1. monoclinic Ac15VBi7O17 (space group C2/m, monoclinic), interstitial Ac (Ac_i) diffusion, ion charge: 2, path: the easiest: ML-r2SCAN+U on a learned potential's paths migration barrier 1.64 eV